Estimated by a model fitted to DFT

compound	space group	case	functional	remark	result
cubic boron nitride	F$\bar{4}$3m	Si replacing B neighboring Cl replacing N	ML-predicted HSE	shallow levels aren't counted	transition level (+3/+1) above E$_v$ 3.22 eV
zinc-blende indium phosphide	-	interstitial Ni atom neighboring Re replacing In	ML-predicted HSE	shallow levels aren't counted	donor level (+1/0) above E$_v$ 0.99 eV
bixbyite yttrium oxide	-	interstitial Cu atom neighboring Hf replacing Y	ML-estimated HSE	shallow levels aren't counted	transition level (+2/0) above E$_v$ 4.48 eV
HfSiO4	I41/amd	Al on Hf's site next to a vacancy of Hf	estimated HSE	shallow levels aren't counted	transition level (−3/−5) above E$_v$ 2.69 eV
alpha-Al2O3	R-3c	S on O's site next to a vacancy of O	ML-predicted HSE	shallow levels aren't counted	donor level (+1/0) above E$_v$ 4.27 eV
SiC	P63mc	Zr migration by the vacancy mechanism, 4H, on C's site, paired with a vacancy of C, charge -2	ML-HSE	-	migration barrier 4.4 eV
zinc-blende AlAs	F-43m	Be on Al's site next to W on Al's site	surrogate HSE	shallow levels aren't counted	acceptor level (0/−1) above E$_v$ 1.76 eV
diamond cubic silicon	Fd$\bar{3}$m	Pd at a substitutional site neighboring B at a substitutional site	surrogate HSE	shallow levels aren't counted	donor level (+1/0) above E$_v$ 0.31 eV
monoclinic gallium oxide	-	interstitial H atom neighboring an interstitial Cl atom	ML-estimated HSE	-	pair binding energy ((Cl$_{\mathrm{i}}$–H$_{\mathrm{i}}$)$^{••}$ formed from Cl$_{\mathrm{i}}^{•}$ + H$_{\mathrm{i}}^{•}$, positive means attraction) -0.03 eV
MgO	Fm-3m	Li on Mg's site next to S on O's site	estimated HSE	-	pair binding energy (p-type limit, E$_F$ = E$_v$, positive means attraction) 3.19 eV
monoclinic HZO	Pc	Hf vacancy neighboring Zn replacing Zr, long-range-ordered alloy	ML-HSE	shallow levels aren't counted	transition level (−4/−6) above E$_v$ 2.33 eV
rhombohedral perovskite lanthanum aluminate	-	Sr replacing Al neighboring C replacing La	estimated HSE	shallow levels aren't counted	transition level (−5/−6) above E$_v$ 5.25 eV
monoclinic hafnium oxide	-	Si replacing O neighboring Sc replacing Hf	ML-HSE	-	pair binding energy ((Sc$_{\mathrm{Hf}}$–Si$_{\mathrm{O}}$)′′ formed from Sc$_{\mathrm{Hf}}$′ + Si$_{\mathrm{O}}$′, positive means attraction) 0.01 eV
β-silicon nitride	-	interstitial Na atom neighboring Ge replacing Si	surrogate HSE	-	pair binding energy (p-type limit, E$_F$ = E$_v$, positive means attraction) 0.1 eV
ZrN	Fm-3m	Be migration by the vacancy mechanism, rock-salt, on N's site, paired with a vacancy of N	ML-r²SCAN	-	migration barrier 3.79 eV
SnO	P4/nmm	S migration by the interstitial mechanism, tetragonal, charge -2	ML-estimated r²SCAN	-	migration barrier 0.45 eV
wurtzite gallium nitride	-	Sr replacing Ga neighboring As replacing N	surrogate HSE	-	pair binding energy ((As$_{\mathrm{N}}$–Sr$_{\mathrm{Ga}}$)$^{•••}$ formed from As$_{\mathrm{N}}^{•}$ + Sr$_{\mathrm{Ga}}^{•}$ + h⁺, positive means attraction) 1.18 eV
ZnTe	F-43m	Sn migration by the interstitial mechanism, zinc-blende, charge -2	surrogate r²SCAN	-	migration barrier 0.94 eV
alpha-quartz germanium dioxide	P3$_1$21	Se replacing O neighboring S replacing O	ML-estimated HSE	-	pair binding energy ((S$_{\mathrm{O}}$–Se$_{\mathrm{O}}$)$^{••}$ formed from S$_{\mathrm{O}}^{•}$ + Se$_{\mathrm{O}}^{•}$, positive means attraction) 1.21 eV
alpha-quartz SiO2	P3221	Ge on Si's site next to Nb on Si's site	ML-HSE	-	pair binding energy ((Ge$_{\mathrm{Si}}$–Nb$_{\mathrm{Si}}$)′ formed from Ge$_{\mathrm{Si}}^{×}$ + Nb$_{\mathrm{Si}}$′, positive means attraction) 0.52 eV
CaF2	Fm-3m	Cu on Ca's site next to I on F's site	ML-HSE	shallow levels aren't counted	triple donor level (+3/+2) above E$_v$ 1.19 eV
monoclinic ZrO2	P21/c	Ta on Zr's site next to interstitial Na	surrogate HSE	-	pair binding energy (neutral defects, positive means attraction) 0.33 eV
rutile tin dioxide	P4$_2$/mnm	interstitial Co atom neighboring Na replacing Sn	ML-predicted HSE	-	pair binding energy ((Na$_{\mathrm{Sn}}$–Co$_{\mathrm{i}}$)$^{•}$ formed from Na$_{\mathrm{Sn}}$′ + Co$_{\mathrm{i}}^{••}$, positive means attraction) 3.27 eV
bixbyite In2O3	Ia-3	S on O's site next to a vacancy of In	surrogate HSE	-	pair binding energy ((S$_{\mathrm{O}}$–V$_{\mathrm{In}}$)′ formed from S$_{\mathrm{O}}^{×}$ + V$_{\mathrm{In}}$′, positive means attraction) 3.19 eV
wurtzite beryllium oxide	-	O-vacancy-assisted migration of O-site F, q = +3	ML-HSE	-	migration barrier 2.03 eV
cubic carbon	Fd$\bar{3}$m	C self-interstitial neighboring Au at a substitutional site	ML-HSE	-	pair binding energy ((Au$_{\mathrm{C}}$–C$_{\mathrm{i}}$)$^{•}$ formed from Au$_{\mathrm{C}}^{×}$ + C$_{\mathrm{i}}^{•}$, positive means attraction) 5.39 eV
garnet YAG	-	O-vacancy-assisted migration of O-site N, q = +3	surrogate r²SCAN	-	migration barrier 1.33 eV
tungstenite (tungsten disulfide)	P6$_3$/mmc	W self-interstitial neighboring La replacing W	ML-HSE	shallow levels aren't counted	acceptor level (0/−1) above E$_v$ 1.1 eV
wurtzite aluminum nitride	-	P replacing Al neighboring Ge replacing Al	surrogate HSE	-	pair binding energy (n-type limit, E$_F$ = E$_c$, positive means attraction) 0.51 eV
A-type lanthanum oxide	-	interstitial H atom neighboring an interstitial Co atom	estimated HSE	shallow levels aren't counted	transition level (+2/0) below E$_c$ 2.12 eV
ZrSiO4	I41/amd	Mn on Zr's site next to interstitial Fe	surrogate HSE	-	pair binding energy ((Mn$_{\mathrm{Zr}}$–Fe$_{\mathrm{i}}$)′′ formed from Mn$_{\mathrm{Zr}}$′′ + Fe$_{\mathrm{i}}^{×}$, positive means attraction) 0.67 eV
C54 titanium disilicide	-	Si-vacancy-assisted migration of Si-site Mn	estimated r²SCAN	-	migration barrier 1.3 eV